Learned estimates of DFT results for possibly hypothetical materials:

According to ML-r2SCAN+rVV10, amorphous Sn40Ga32In28 oxide (remark: a learned potential made the glass) has a formation energy E_f of -1.83 eV atom⁻¹.